Surrogate-model predictions

formula  system  functional  remark  result
rutile (titanium dioxide)  zinc–zinc defect pair (Zn_Ti–Zn_Ti)  ML-predicted DFT-HSE06  shallow levels aren't counted  E(2-/1-) - E_VBM 0.74 eV
4H-silicon carbide  germanium–lanthanum defect pair (Ge_Si–La_Si)  ML-estimated DFT-HSE06  shallow levels aren't counted  E_CBM - E(1-/0) 2.04 eV